Rb6La2Bi2Se3S6 (P3m1); ML-r²SCAN (remark: without LO-TO splitting); highest Γ-point phonon frequency: 263 cm⁻¹